Estimates for ideal, clean interfaces

crystal; method; remark; W_sep [J m-2]
trigonal PtSe2(0001) on rutile IrO2(101); estimated r²SCAN+rVV10; -; 0.6
cubic BaNbO3(110) on tetragonal Cu2ZnSiTe4(103); estimated r²SCAN+rVV10; this method failed a lab check: work of separation; 0.9
cubic VH2(111) on fcc Cu(110); estimated r²SCAN+rVV10; -; 2.4
orthorhombic IrSi(101) on monoclinic TaAs2(10-1); estimated r²SCAN+rVV10; -; 2.8
fcc Co(100) on tetragonal HfH2(112); estimated r²SCAN+rVV10; -; 3.3
trigonal MgCl2(0001) on tetragonal BiOF(001); estimated r²SCAN+rVV10; -; 0.2
orthorhombic LaYO3(100) on rhombohedral MoS2(0001); estimated r²SCAN+rVV10; -; 0.5
HfO2(010) [Pbca] on orthorhombic GeAsSe(001); estimated r²SCAN+rVV10; -; 0.5
I4/mmm In(101) on R-3m Sr2NI(0001); estimated r²SCAN+rVV10; this method failed a lab check: work of separation; 0.3
bcc Mo(100) on cubic V3Sb(100); estimated r²SCAN+rVV10; -; 5
cubic ZrRu(111) on orthorhombic BiTi8O7(010); estimated r²SCAN+rVV10; -; 3
perovskite YScO3(001) on cubic RbCl(110); estimated r²SCAN+rVV10; -; 0.6
C15 YRh2(111) on trigonal HfTe2(0001); estimated r²SCAN+rVV10; -; 1.6
B2 ErMg(111) on tetragonal RbN3(001); estimated r²SCAN+rVV10; this method failed a lab check: work of separation; 1.5
R-3m RbLuS2(0001) on C2/c ZrMo2O8(20-1); estimated r²SCAN+rVV10; -; 0.5
orthorhombic Ru2Si(100) on cubic FeCo(110); estimated r²SCAN+rVV10; -; 4.3